Rough figures, taken from calculations and perturbed at random.

Going by approximate hybrid DFT (HSE06), the segregation energy from bulk Ge for Se in place of Ge at the interface of GaAs on Ge(001) (1.55×10¹⁴ per cm²) should be -0.5 eV.
Density functional theory with approximate DFT (r2SCAN) puts the interfacial segregation energy relative to bulk In₀.₅Al₀.₅As for substitutional B on the Al, Ga or In site at the In₀.₅Al₀.₅As/In₀.₅Ga₀.₅As(001) heterointerface (1.44×10¹⁴/cm²) at -0.03 eV.
The metastable (+1/0) charge transition level below the CBM obtained with approximate hybrid DFT (HSE06) for F on O's site next to interstitial H in θ-Al2O3 (C2/m) is about 3.61 eV.
The approximate r²SCAN+rVV10 with HSE06 band edges functional places the ΔEc (In₂Se₃-tet relative to Bi₂Te₃) for the 2D heterostructure In2Se3-tet/Bi₂Te₃ at 1.2 eV.
The entry for Be migration by the vacancy mechanism in ZnTe (F-43m, zinc-blende, on Zn's site, paired with a vacancy of Zn, charge -2) records the approximate hybrid DFT (HSE06) highest saddle-point energy for solute jumps as 1.5 eV.
Property: metastable (+2/+1) charge transition level above the VBM; system: the S_O-Nᵢ complex in monoclinic HfO₂ (P2₁/c, #14) (remark: S_O–N_i(+1) can rearrange into a lower defect; S_O–N_i can rearrange into a lower defect; a level of S_O–N_i may be missing); approximate hybrid DFT (HSE06) value: 2.5 eV.
Using approximate DFT (r2SCAN), we find that the highest saddle-point energy for solute jumps for rhodium-vacancy-assisted migration of rhodium-site germanium in fcc Rh is 0.44 eV.
Entry for Nb on Ti's site next to a vacancy of Ti in tetragonal SrTiO3 (I4/mcm) (remark: sensitive to the host's soft mode; the perfect host can distort, which the reference lacks; the host may rearrange around Nb_Ti–v_Ti(0); Nb_Ti–v_Ti can rearrange into a lower defect): approximate hybrid DFT (HSE06) metastable (0/-1) charge transition level above the VBM = about 0.9 eV.
We report the approximate hybrid DFT (HSE06) migration barrier in the (0 0 1) plane for interstitial phosphorus (Pᵢ) diffusion in bulk 2H-WSe₂ (q = 0, unpaired electrons: 1) as about 2.20 eV.
